Within ML-r²SCAN with HSE06 band edges, Au on F's site in ZrF4 in P21/c (remark: further charges may be stable) is found to have a transition level above valence band (+1/0) of 4.24 eV.

O vacancy in Ba8Y8O19 in Cm was studied in ML-DD-RSH-CAM (remark: further charges may be stable), where its transition level above valence band (+1/0) equals 1.31 eV.

Ni_Sn in Cu₂BeSnSe₄ in I-4 was studied in ML-r²SCAN with HSE06 band edges (remark: further charges may be stable), where its transition level above valence band (+1/0) equals 0.18 eV.

C_O in Na₃SbO₃ in I-43m was studied in ML-r²SCAN with HSE06 band edges (remark: further charges may be stable), where its transition level above valence band (+1/0) equals 2.05 eV.

Hᵢ in RbPS in Pnma was studied in ML-DD-RSH-CAM (remark: further charges may be stable), where its transition level above valence band (+1/0) equals 1.77 eV.

Mg on Ga's site in Ga2Si2O7 in P21/c was studied in ML-DD-RSH-CAM (remark: further charges may be stable), where its transition level above valence band (+1/0) equals 1.30 eV.

Within ML-r²SCAN with HSE06 band edges, Se_As in LaZnAsO in P4/nmm (remark: further charges may be stable) is found to have a transition level above valence band (+1/0) of 1.29 eV.

Mg on Lu's site in Lu3Ga5O12 in Ia-3d was studied in ML-DD-RSH-CAM (remark: further charges may be stable), where its transition level above valence band (+1/0) equals 1.03 eV.

Within ML-r²SCAN with HSE06 band edges, La on Sr's site in SrCu4O3 in C2/m (remark: further charges may be stable) is found to have a transition level above valence band (+1/0) of 1.99 eV.

Within ML-DD-RSH-CAM, V_S in BaLaAgTeS₂ in Cmcm (remark: further charges may be stable) is found to have a transition level above valence band (+1/0) of 1.20 eV.

Within ML-r²SCAN+rVV10 with HSE06 band edges, Si_Zn in Na₂ZnSiTe₄ in I-42m (remark: further charges may be stable) is found to have a transition level above valence band (+1/0) of 0.62 eV.

V_Se in NaBiSe₂ in R-3m was studied in ML-DFT-HSE06 (remark: further charges may be stable), where its transition level above valence band (+1/0) equals 1.30 eV.

Within ML-r²SCAN with HSE06 band edges, Li_Sr in SrMoO₄ in P2₁/c (remark: further charges may be stable) is found to have a transition level above valence band (+1/0) of 1.23 eV.

Within ML-DFT-HSE06, Cl_O in Ge₂SiO₆ in C2/c (remark: further charges may be stable) is found to have a transition level above valence band (+1/0) of 3.91 eV.

Al_Zn in Zn₃BeO₄ in Pmn2₁ was studied in ML-r²SCAN with HSE06 band edges (remark: further charges may be stable), where its transition level above valence band (+1/0) equals 3.45 eV.

Cr_Cu in BaCu₂O₂ in Pnma was studied in ML-DFT-HSE06 (remark: further charges may be stable), where its transition level above valence band (+1/0) equals 1.39 eV.

Ti on Zn's site in Zn2Sn2AsP3 in C2 was studied in ML-DFT-HSE06 (remark: further charges may be stable), where its transition level above valence band (+1/0) equals 0.89 eV.

V_F in SnTeO₄F₂ in P2₁/c was studied in ML-DD-RSH-CAM (remark: further charges may be stable), where its transition level above valence band (+1/0) equals 4.68 eV.

V_Na in Na₃AuS₂ in R-3c was studied in ML-DFT-HSE06 (remark: further charges may be stable), where its transition level above valence band (+1/0) equals 0.18 eV.

Ga_Mg in MgSc₂Si₃O₁₀ in P2₁/m was studied in ML-DD-RSH-CAM (remark: further charges may be stable), where its transition level above valence band (+1/0) equals 6.84 eV.

As on S's site in La2SnS5 in Pbam was studied in ML-r²SCAN with HSE06 band edges (remark: further charges may be stable), where its transition level above valence band (+1/0) equals 0.43 eV.

Within ML-r²SCAN+rVV10 with HSE06 band edges, Al_Ba in BaAl₂Te₄ in P4/nbm (remark: further charges may be stable) is found to have a transition level above valence band (+1/0) of 0.93 eV.

A vanadium-on-germanium substitution in Cu₂PbGeS₄ in Pmn2₁ was studied in ML-r²SCAN with HSE06 band edges (remark: further charges may be stable), where its transition level above valence band (+1/0) equals 0.44 eV.

Se_Mg in MgZnSe₂ in Pmn2₁ was studied in ML-DFT-HSE06 (remark: further charges may be stable), where its transition level above valence band (+1/0) equals 0.68 eV.